compound  theory  remark  electron barrier from the first layer into the second [eV]
YSc$_{0.5}$Al$_{0.5}$O$_{3}$/KNbO$_{3}$ heterojunction on a (001) Ba$_{0.5}$Pb$_{0.5}$Zr$_{0.5}$Sn$_{0.5}$O$_{3}$ substrate  an ML model of a dielectric-dependent hybrid+SOC  this method failed a lab check  -3.15
La0.5Bi0.5Sc0.5Y0.5O3/BaSnO3 on BaSnO3(001)  an ML model of a dielectric-dependent hybrid+SOC  this method failed a lab check  -2.26
NaSbO3/CaTiO3 heterojunction on a (001) BiAl0.75Ga0.25O3 substrate  an ML model of a dielectric-dependent hybrid+SOC  this method failed a lab check  1.05
LaScO$_{3}$/NaSbO$_{3}$ heterojunction on a (001) BaSnO$_{3}$ substrate  an ML model of a dielectric-dependent hybrid+SOC  this method failed a lab check  -3.93
KSb$_{0.75}$Nb$_{0.25}$O$_{3}$/LaScO$_{3}$ heterojunction on a (001) SrTiO$_{3}$ substrate  an ML model of a dielectric-dependent hybrid+SOC  this method failed a lab check  3.48
β-Al$_{0.25}$In$_{0.5}$Ga$_{1.25}$O$_{3}$/β-Al$_{1.25}$In$_{0.25}$Ga$_{0.5}$O$_{3}$ heterojunction on a ($\bar{2}$01) β-Al$_{0.5}$Ga$_{1.5}$O$_{3}$ substrate  an ML model of a dielectric-dependent hybrid+SOC  this method failed a lab check  0.85
β-In$_{0.25}$Al$_{0.75}$GaO$_{3}$/β-Al$_{0.5}$In$_{0.25}$Ga$_{1.25}$O$_{3}$ heterojunction on a (001) β-Ga$_{2}$O$_{3}$ substrate  an ML model of a dielectric-dependent hybrid+SOC  this method failed a lab check  -0.24
SrHfO3/YLuO3 on SrZrO3(001)  an ML model of a dielectric-dependent hybrid+SOC  this method failed a lab check  0.78
β-Ga$_{1.25}$Al$_{0.75}$O$_{3}$/β-In$_{0.5}$Al$_{1.5}$O$_{3}$ heterojunction on a (010) β-Al$_{0.25}$Ga$_{1.75}$O$_{3}$ substrate  an ML model of a dielectric-dependent hybrid+SOC  this method failed a lab check  -0.01
Pb$_{0.5}$Sr$_{0.5}$SnO$_{3}$/Pb$_{0.5}$Ca$_{0.5}$HfO$_{3}$ heterojunction on a (001) SrSnO$_{3}$ substrate  an ML model of a dielectric-dependent hybrid+SOC  this method failed a lab check  1.69
BaTiO$_{3}$/LaLuO$_{3}$ heterojunction on a (001) SrTiO$_{3}$ substrate  an ML model of a dielectric-dependent hybrid+SOC  this method failed a lab check  3.56
Ca0.5Pb0.5HfO3/PbHf0.25Ge0.75O3 on Sr0.5Pb0.5TiO3(001)  an ML model of a dielectric-dependent hybrid+SOC  this method failed a lab check  -1.64
KNb$_{0.25}$Ta$_{0.75}$O$_{3}$/PbTi$_{0.75}$Zr$_{0.25}$O$_{3}$ heterojunction on a (001) SrTiO$_{3}$ substrate  an ML model of a dielectric-dependent hybrid+SOC  this method failed a lab check  0.10
Ca$_{0.5}$Sr$_{0.5}$SnO$_{3}$/KSbO$_{3}$ heterojunction on a (001) SrTiO$_{3}$ substrate  an ML model of a dielectric-dependent hybrid+SOC  this method failed a lab check  -3.26
β-Ga$_{0.75}$Al$_{1.25}$O$_{3}$/β-Al$_{1.25}$In$_{0.5}$Ga$_{0.25}$O$_{3}$ heterojunction on a (001) β-AlGaO$_{3}$ substrate  an ML model of a dielectric-dependent hybrid+SOC  this method failed a lab check  -0.83
CaGe$_{0.5}$Zr$_{0.5}$O$_{3}$/PbTiO$_{3}$ heterojunction on a (001) NdScO$_{3}$ substrate  an ML model of a dielectric-dependent hybrid+SOC  this method failed a lab check  -2.32
La$_{0.5}$Bi$_{0.5}$Al$_{0.25}$Sc$_{0.75}$O$_{3}$/CaSnO$_{3}$ heterojunction on a (001) LSAT substrate  an ML model of a dielectric-dependent hybrid+SOC  this method failed a lab check  -0.07
KTaO3/NaTaO3 on Ba0.5Ca0.5SnO3(001)  an ML model of a dielectric-dependent hybrid+SOC  this method failed a lab check  0.31
β-Al$_{1.25}$In$_{0.5}$Ga$_{0.25}$O$_{3}$/β-Al$_{0.5}$In$_{0.25}$Ga$_{1.25}$O$_{3}$ heterojunction on a (010) β-Al$_{0.25}$Ga$_{1.75}$O$_{3}$ substrate  an ML model of a dielectric-dependent hybrid+SOC  this method failed a lab check  -0.15
KNb$_{0.25}$Ta$_{0.75}$O$_{3}$/SrHf$_{0.25}$Zr$_{0.75}$O$_{3}$ heterojunction on a (001) PrScO$_{3}$ substrate  an ML model of a dielectric-dependent hybrid+SOC  this method failed a lab check  2.19
NaTaO3/AgSbO3 on LaAlO3(001)  an ML model of a dielectric-dependent hybrid+SOC  this method failed a lab check  -2.32
LaGa0.5Sc0.5O3/SrTiO3 on SrTiO3(001)  an ML model of a dielectric-dependent hybrid+SOC  this method failed a lab check  -2.98
β-Al0.75In0.5Ga0.75O3/β-In0.5Ga1.5O3 on β-Ga2O3(010)  an ML model of a dielectric-dependent hybrid+SOC  this method failed a lab check  -0.47
β-Ga$_{1.5}$In$_{0.5}$O$_{3}$/β-In$_{0.25}$Al$_{0.75}$GaO$_{3}$ heterojunction on a ($\bar{2}$01) β-AlGaO$_{3}$ substrate  an ML model of a dielectric-dependent hybrid+SOC  this method failed a lab check  0.75